Ga7Sr8 (P2_13, no. 198) by ML-r²SCAN => modulus of rigidity 19 GPa
CdZn2Mg2BaTe4Se2 (P3, no. 143), neutral tellurium vacancy, Te-rich limit by ML-r²SCAN => formation energy E_f 2.8 eV